Machine-learning estimates, not calculations

monoclinic HfO2 in P21/c, B on Hf's site next to In on Hf's site by ML-predicted HSE06 hybrid DFT -> binding energy of the complex (Fermi level at the host's own trapped hole's level, energy released on pairing) 0.87 eV